Rough figures, taken from calculations and perturbed at random.

Next is B migration by the interstitial mechanism in HfO2 (P21/c, monoclinic, charge +3), where approximate r2SCAN puts the upper bound on the migration barrier (in all three dimensions) at about 2.9 eV.
Estimated migration barrier (in all three dimensions) for diffusion of interstitial Al in zinc blende ZnS (F-43m, +3 charge state) (remark: In r2SCAN a form with the displaced host atom further from the guest, or the host further rearranged, lies up to 0.3 eV below the lowest compact form) (approximate r2SCAN): 1.91 eV.
The predicted energy relative to the main interface site (as an interstitial, in the interface) for F as an interstitial at the interface of In0.5Ga0.5P on GaAs(001) (1.56×10¹⁴ per cm²), using approximate HSE06, is 0.03 eV.
The unrelaxed work of separation that approximate r2SCAN+rVV10 assigns to a Ga(010) contact to single-layer GaSe is 0.32 J/m².
In approximate HSE06, the transition level above valence band (-2/-3) associated with Nb replacing Zr next to Si replacing Zr in monoclinic zirconium dioxide (P2_1/c) (remark: some electrons of Nb_Zr–Si_Zr(-2) may be the host's own) is about 5.52 eV.
In approximate r2SCAN with HSE06 band edges, the hole barrier associated with ErSi/O-terminated diamond(110) (remark: this method failed its lab check; 4f levels left out) is 3.08 eV.
With approximate HSE06 (Ansatz, unrelaxed, k points: 2), the shift of the electron barrier for P_Si at the a-Ni0.50(Si,Ge)0.50/Si0.5Ge0.5 contact (sample 4, plane 2, site 1, neighbours: 3 Ge, 1 Si) is -0.4 eV.
Result for Nb-vacancy-assisted migration of Nb-site Al in bcc niobium metal (Im-3m), approximate r2SCAN level, solute-vacancy binding energy (positive if they attract): 0.30 eV.
The approximate HSE06 prediction for the binding energy (positive if they attract) (between neutral defects) of P replacing Si next to a N-site vacancy in beta-silicon nitride (remark: P_Si–v_N can rearrange into a lower defect) is about 4.33 eV.
What does approximate HSE06 give for the transition level below conduction band (+1/0) of Si replacing Hf next to the O self-interstitial in polar orthorhombic hafnia (Pca2_1)? about 4.54 eV.
With the approximate r2SCAN+rVV10 with HSE06 band edges functional, the electron barrier for Rh(100) deposited on Ca4Al6O13(100) (remark: this method failed a lab check: a barrier's change between two metals on one substrate) works out to 3.4 eV.
Entry for a (11-24) Ru GB with S solute in interstitial void 3: approximate r2SCAN segregation energy per defect = -2.31 eV.
With approximate HSE06, the energy relative to the main interface site (in place of Si, in the interior of Si) for S in place of Si at the interface of GaP on Si(001) (1.69×10¹⁴ per cm²) is about 0.34 eV.
Property: hole barrier; system: TiSi(110) deposited on AgGaTe2(110) (remark: this method failed a lab check: a barrier's change between two metals on one substrate); approximate r2SCAN+rVV10 with HSE06 band edges value: about 0.69 eV.
